Mg₃Be₁₂Sc₂N₁₂ in P2₁ was studied in ML-r2SCAN (remark: without LO-TO splitting), where its highest phonon wavenumber at q = 0 (without LO–TO splitting) equals 942 cm-1. Within ML-r2SCAN+rVV10 with HSE06 band edges, the CuZn(110)–MgF₂(100) (rutile type) interface is found to have an E_c − E_F at the interface of 2.70 eV. Within an ML model of the study of adsorption in HSE06 (starting from r2SCAN's structures), Mn₂InPd (010) in C2/m is found to have an E_ads of CO (HSE06) of -1.09 eV. Within ML-r2SCAN, paired Ru-on-Zn and Zn-on-Ru antisites in Sc₃Ru₂Zn in P-3m1 (charge: 0) is found to have a formation energy of a pair of neighbouring anti-site defects of 0.21 eV. Ta₃Te₂ in I4/mmm was studied in ML-r2SCAN+rVV10, where its estimated bandgap energy equals 0.00 eV. Cu₆GaGe in Pmm2 was studied in ML-r2SCAN, where its plasma frequency equals 7.37 eV. An isolated Al solute atom in Ga in P6₃/mmc was studied in ML-r2SCAN, where its dissolution energy from the elemental solute equals 0.27 eV. CuTi₂O₄ in Pnma was studied in ML-r2SCAN+U, where its electron band mass equals 2.35 m0. amorphous B66Zn21Y13 oxide was studied in ML-r2SCAN with HSE06's shift (remark: a learned potential made the glass; this method failed a lab check), where its estimated Tauc-plot optical bandgap equals 5.82 eV. two-layer Au₂S was studied in ML-r2SCAN+rVV10 (remark: this method failed a lab check), where its work of adhesion equals 0.357 J m-2. AlTi₄N₃(0001) [P6₃/mmc] on top of BiPO₄(0001) [P3₁21] was studied in ML-r2SCAN+rVV10 (remark: this method failed a lab check), where its interfacial work of separation equals 3.59 J m-2. BaCaBiSbO₆ in F-43m was studied in ML-r2SCAN, where its electron band mass equals 0.43 m0. Within ML-r2SCAN, ZrNb₂Ir in F-43m is found to have an estimated bandgap energy of 0.00 eV. Within ML-r2SCAN, a-La₃₂.₆Si₄.₇Hf₁.₆O₆₁.₂ (remark: a learned potential made the glass) is found to have a low-frequency dielectric constant of 24.0. CsBe₂H₅ in P4₁32 was studied in ML-r2SCAN, where its K_0 equals 14.1 GPa. Be₂RuO₄ in Pnnm was studied in ML-r2SCAN, quasi-harmonic to first order, where its direction-averaged linear expansion coefficient α_L(300 K) computed with the r2SCAN functional equals 5.1 10⁻⁶/K.